Machine-learning estimates for known or invented materials (not calculations).

With ML-DFT (r2SCAN), we obtain for BaGa<sub>2</sub>O<sub>4</sub> [No. 70] (at T = 300 K) a thermal diffusivity of the lattice of 1.35 mm²/s.
With ML-DFT (r2SCAN), we obtain for Y<sub>10</sub>P<sub>3</sub>In<sub>3</sub> [No. 189] a v<sub>m</sub> of 3.32 km/s.
With ML-DFT (r2SCAN), we obtain for CaMg<sub>2</sub>Al [No. 63] an ε″ (interband, 3 eV) of 6.66.
Calculations on NaAu(SO<sub>4</sub>)<sub>2</sub> [No. 2] with ML-DFT (r2SCAN) yield a vibrational frequency with the highest IR intensity of 1006 1/cm.
With ML-DFT (r2SCAN), we obtain for LiLaNi<sub>5</sub>O<sub>2</sub> [No. 141] a R(550 nm) of 47.9 %.
Calculations on Ba8Zn3CdSb8 [I-42m] with ML-r2SCAN+SOC yield a conduction-band spin splitting of 0.1 meV.
With ML-r2SCAN+rVV10, we obtain for Si<sub>8</sub>Ag<sub>7</sub>Sn<sub>16</sub>As<sub>32</sub>Au [No. 121] an ε″ (interband, 1.5 eV) of 9.4.
Calculations on CrCo<sub>5</sub>N [No. 123] with ML-DFT (r2SCAN) yield a total DOS at the Fermi energy of 0.71 per eV per atom.